{"formula": "ZnPd3F8", "sg": "Cmmm", "xc": "ML-r²SCAN+rVV10", "conduction-band effective mass [m_e]": 3.9}
{"formula": "C16H13BrFV3O2S", "sg": "P-1", "xc": "ML-r²SCAN+rVV10", "conduction-band effective mass [m_e]": 15.6}
{"formula": "crystalline MoV in contact with amorphous HfSiO4", "xc": "ML-DFT-r2SCAN", "remark": "a learned potential made the glass; this method failed a lab check", "EWF [eV]": 4.21}
{"formula": "Lu3Se2S", "sg": "#71", "case": "(010) surface", "xc": "ML-r²SCAN+rVV10", "WF [eV]": 2.60}
{"formula": "NaAuH3", "sg": "P21/c", "xc": "ML-DFT-r2SCAN", "electronic part of the relative permittivity at the r²SCAN level": 5.55}
{"formula": "Zn(0001) on PtCoO2(01−12) (delafossite structure)", "xc": "ML-r²SCAN+rVV10", "remark": "this method failed a lab check", "work of interfacial separation per unit area [J/m^2]": 1.58}
{"formula": "RhSi3 in contact with amorphous Al2O3", "xc": "ML-DFT-r2SCAN", "remark": "a learned potential made the glass", "unrelaxed work of separation [J/m^2]": 1.53}
{"formula": "Y3Sc3Mo2Ru4", "sg": "#2", "xc": "ML-DFT-r2SCAN", "modulus of rigidity [GPa]": 41.2}